Output of a DFT surrogate for real and hypothetical materials (not first-principles results).

formula, theory, remark, work of separation [J/m²]
F-43m CdSe(110)/P-3m1 Sb2Te(0001) junction, ML-r2SCAN+rVV10, this method failed a lab check, 0.33
P63/mmc Zn(0001) on R-3m CuGaO2(01-12), ML-r2SCAN+rVV10, this method failed a lab check, 0.74